In place of calculations or measurements, all entries below give a machine-learned model's estimate of what the named method would yield. Some random noise has been added.

Within estimated r2SCAN, the dopant segregation energy (positive if the dopant prefers the semiconductor interior to every interface site) for substitutional C at the NbB2/Ge(001) interface (remark: an idealized interface) comes to -1.4 eV.
Note on a single Nb atom replacing Ga immediately neighbouring a vacancy on the O sublattice in Ga2O3 (C2/m): neutral-state binding energy with estimated HSE06 is -0.8 eV.
Within the estimated r2SCAN approximation, the bulk-to-interface segregation energy for a single Nb interstitial at the junction of YZn3 and Si(110) (remark: an idealized interface) takes the value -2.2 eV.
Note on the Ru(0001)-on-B-ended aluminium diboride-type VB2(0001) interface carrying an amount of S equivalent to 0.56 ML (remark: not checked against measurements): relaxed work of separation with estimated r2SCAN is 0.18 J/m2.
